Q: What does ML-HSE06 give for Cs3As4OBr6F7 in P1?
A: The electronic dielectric constant is 2.66.

Q: What does ML-r²SCAN give for PbSnP<sub>2</sub>S<sub>6</sub> in No. 4?
A: The effective mass (holes) is 1.50 m_e.